interface of β-In$_{0.5}$Al$_{1.5}$O$_3$ with β-AlGa$_{0.5}$In$_{0.5}$O$_3$ on β-Al$_{0.5}$Ga$_{1.5}$O$_3$(010) by an ML model of a dielectric-dependent hybrid + spin-orbit coupling (remark: this method failed a lab check) => ΔE$_c$ (β-AlIn$_{0.5}$Ga$_{0.5}$O$_3$ relative to β-Al$_{1.5}$In$_{0.5}$O$_3$) -0.82 eV
interface of Ca$_{0.5}$Sr$_{0.5}$ZrO$_3$ with BaTiO$_3$ on K$_{0.5}$Ag$_{0.5}$TaO$_3$(001) by an ML model of a dielectric-dependent hybrid + spin-orbit coupling (remark: this method failed a lab check) => ΔE$_c$ (BaTiO$_3$ relative to Sr$_{0.5}$Ca$_{0.5}$ZrO$_3$) -1.98 eV
interface of SrSn$_{0.5}$Zr$_{0.5}$O$_3$ with Pb$_{0.5}$Ba$_{0.5}$ZrO$_3$ on LaLuO$_3$(001) by an ML model of a dielectric-dependent hybrid + spin-orbit coupling (remark: this method failed a lab check) => ΔE$_c$ (Ba$_{0.5}$Pb$_{0.5}$ZrO$_3$ relative to SrZr$_{0.5}$Sn$_{0.5}$O$_3$) -1.06 eV
interface of Ba$_{0.5}$Pb$_{0.5}$Zr$_{0.5}$Ge$_{0.5}$O$_3$ with SrSnO$_3$ on K$_{0.5}$Na$_{0.5}$Ta$_{0.25}$Nb$_{0.75}$O$_3$(001) by an ML model of a dielectric-dependent hybrid + spin-orbit coupling (remark: this method failed a lab check) => ΔE$_c$ (SrSnO$_3$ relative to Ba$_{0.5}$Pb$_{0.5}$Zr$_{0.5}$Ge$_{0.5}$O$_3$) -0.93 eV
β-Al0.5Ga1.5O3/β-Al1.25Ga0.75O3 on β-Ga2O3(010) by an ML model of a dielectric-dependent hybrid + spin-orbit coupling (remark: this method failed a lab check) => ΔE$_c$ (β-Al$_{1.25}$Ga$_{0.75}$O$_3$ relative to β-Al$_{0.5}$Ga$_{1.5}$O$_3$) 0.81 eV
interface of LaGaO$_3$ with NaSbO$_3$ on SrGeO$_3$(001) by an ML model of a dielectric-dependent hybrid + spin-orbit coupling (remark: this method failed a lab check) => ΔE$_c$ (NaSbO$_3$ relative to LaGaO$_3$) -2.78 eV
interface of β-Ga$_{1.75}$In$_{0.25}$O$_3$ with β-Al$_{1.25}$In$_{0.25}$Ga$_{0.5}$O$_3$ on β-AlIn$_{0.25}$Ga$_{0.75}$O$_3$(001) by an ML model of a dielectric-dependent hybrid + spin-orbit coupling (remark: this method failed a lab check) => ΔE$_c$ (β-Al$_{1.25}$In$_{0.25}$Ga$_{0.5}$O$_3$ relative to β-In$_{0.25}$Ga$_{1.75}$O$_3$) 0.84 eV
interface of β-AlGaO$_3$ with β-Ga$_{0.5}$Al$_{1.5}$O$_3$ on β-Al$_{0.5}$Ga$_{1.5}$O$_3$(001) by an ML model of a dielectric-dependent hybrid + spin-orbit coupling (remark: this method failed a lab check) => ΔE$_c$ (β-Al$_{1.5}$Ga$_{0.5}$O$_3$ relative to β-AlGaO$_3$) 0.38 eV
interface of β-Ga$_{0.5}$Al$_{1.5}$O$_3$ with β-Al$_{0.75}$In$_{0.5}$Ga$_{0.75}$O$_3$ on β-Ga$_2$O$_3$(010) by an ML model of a dielectric-dependent hybrid + spin-orbit coupling (remark: this method failed a lab check) => ΔE$_c$ (β-Al$_{0.75}$In$_{0.5}$Ga$_{0.75}$O$_3$ relative to β-Al$_{1.5}$Ga$_{0.5}$O$_3$) -1.52 eV
interface of β-Al$_{1.25}$In$_{0.5}$Ga$_{0.25}$O$_3$ with β-AlGa$_{0.5}$In$_{0.5}$O$_3$ on β-In$_{0.25}$Ga$_{1.75}$O$_3$(010) by an ML model of a dielectric-dependent hybrid + spin-orbit coupling (remark: this method failed a lab check) => ΔE$_c$ (β-AlIn$_{0.5}$Ga$_{0.5}$O$_3$ relative to β-Al$_{1.25}$In$_{0.5}$Ga$_{0.25}$O$_3$) -0.35 eV
interface of LaLu$_{0.75}$Al$_{0.25}$O$_3$ with Bi$_{0.5}$La$_{0.5}$ScO$_3$ on BaZr$_{0.75}$Ti$_{0.25}$O$_3$(001) by an ML model of a dielectric-dependent hybrid + spin-orbit coupling (remark: this method failed a lab check) => ΔE$_c$ (La$_{0.5}$Bi$_{0.5}$ScO$_3$ relative to LaAl$_{0.25}$Lu$_{0.75}$O$_3$) -2.19 eV
β-Al1.25Ga0.75O3/β-Al1.25In0.5Ga0.25O3 on β-Al0.75Ga1.25O3(001) by an ML model of a dielectric-dependent hybrid + spin-orbit coupling (remark: this method failed a lab check) => ΔE$_c$ (β-Al$_{1.25}$In$_{0.5}$Ga$_{0.25}$O$_3$ relative to β-Al$_{1.25}$Ga$_{0.75}$O$_3$) -0.77 eV
Ba0.5Ca0.5Hf0.25Ti0.75O3/LaAlO3 on SrTiO3(001) by an ML model of a dielectric-dependent hybrid + spin-orbit coupling (remark: this method failed a lab check) => ΔE$_c$ (LaAlO$_3$ relative to Ba$_{0.5}$Ca$_{0.5}$Hf$_{0.25}$Ti$_{0.75}$O$_3$) 1.81 eV
β-Al1.25Ga0.75O3/β-Al0.75In0.25GaO3 on β-In0.25Ga1.75O3(010) by an ML model of a dielectric-dependent hybrid + spin-orbit coupling (remark: this method failed a lab check) => ΔE$_c$ (β-Al$_{0.75}$In$_{0.25}$GaO$_3$ relative to β-Al$_{1.25}$Ga$_{0.75}$O$_3$) -0.71 eV
interface of K$_{0.5}$Na$_{0.5}$Ta$_{0.5}$Nb$_{0.5}$O$_3$ with PbTi$_{0.5}$Zr$_{0.5}$O$_3$ on SrZr$_{0.5}$Hf$_{0.5}$O$_3$(001) by an ML model of a dielectric-dependent hybrid + spin-orbit coupling (remark: this method failed a lab check) => ΔE$_c$ (PbZr$_{0.5}$Ti$_{0.5}$O$_3$ relative to K$_{0.5}$Na$_{0.5}$Ta$_{0.5}$Nb$_{0.5}$O$_3$) 0.66 eV
SrZrO3/PbHfO3 on Sr0.5Ca0.5HfO3(001) by an ML model of a dielectric-dependent hybrid + spin-orbit coupling (remark: this method failed a lab check) => ΔE$_c$ (PbHfO$_3$ relative to SrZrO$_3$) -1.26 eV
interface of Sr$_{0.5}$Pb$_{0.5}$Hf$_{0.25}$Ti$_{0.75}$O$_3$ with K$_{0.5}$Ag$_{0.5}$Ta$_{0.25}$Nb$_{0.75}$O$_3$ on KNbO$_3$(001) by an ML model of a dielectric-dependent hybrid + spin-orbit coupling (remark: this method failed a lab check) => ΔE$_c$ (K$_{0.5}$Ag$_{0.5}$Ta$_{0.25}$Nb$_{0.75}$O$_3$ relative to Sr$_{0.5}$Pb$_{0.5}$Hf$_{0.25}$Ti$_{0.75}$O$_3$) -0.50 eV
interface of PbTiO$_3$ with BaSnO$_3$ on NaTaO$_3$(001) by an ML model of a dielectric-dependent hybrid + spin-orbit coupling (remark: this method failed a lab check) => ΔE$_c$ (BaSnO$_3$ relative to PbTiO$_3$) -0.34 eV
interface of Y$_{0.5}$La$_{0.5}$ScO$_3$ with KTaO$_3$ on Sr$_{0.5}$Pb$_{0.5}$TiO$_3$(001) by an ML model of a dielectric-dependent hybrid + spin-orbit coupling (remark: this method failed a lab check) => ΔE$_c$ (KTaO$_3$ relative to La$_{0.5}$Y$_{0.5}$ScO$_3$) -2.75 eV
interface of BaGe$_{0.5}$Sn$_{0.5}$O$_3$ with AgTaO$_3$ on BaSn$_{0.5}$Ge$_{0.5}$O$_3$(001) by an ML model of a dielectric-dependent hybrid + spin-orbit coupling (remark: this method failed a lab check) => ΔE$_c$ (AgTaO$_3$ relative to BaSn$_{0.5}$Ge$_{0.5}$O$_3$) 1.81 eV
interface of LaGaO$_3$ with CaGe$_{0.5}$Sn$_{0.5}$O$_3$ on BaSnO$_3$(001) by an ML model of a dielectric-dependent hybrid + spin-orbit coupling (remark: this method failed a lab check) => ΔE$_c$ (CaSn$_{0.5}$Ge$_{0.5}$O$_3$ relative to LaGaO$_3$) -1.79 eV
interface of BaZrO$_3$ with PbHfO$_3$ on KTaO$_3$(001) by an ML model of a dielectric-dependent hybrid + spin-orbit coupling (remark: this method failed a lab check) => ΔE$_c$ (PbHfO$_3$ relative to BaZrO$_3$) -1.15 eV
interface of β-Al$_{1.25}$In$_{0.25}$Ga$_{0.5}$O$_3$ with β-Ga$_{1.75}$Al$_{0.25}$O$_3$ on β-Al$_{0.5}$Ga$_{1.5}$O$_3$(001) by an ML model of a dielectric-dependent hybrid + spin-orbit coupling (remark: this method failed a lab check) => ΔE$_c$ (β-Al$_{0.25}$Ga$_{1.75}$O$_3$ relative to β-Al$_{1.25}$In$_{0.25}$Ga$_{0.5}$O$_3$) -0.45 eV
β-Al1.5In0.5O3/β-Ga2O3 on β-Al0.5In0.25Ga1.25O3(010) by an ML model of a dielectric-dependent hybrid + spin-orbit coupling (remark: this method failed a lab check) => ΔE$_c$ (β-Ga$_2$O$_3$ relative to β-Al$_{1.5}$In$_{0.5}$O$_3$) -0.83 eV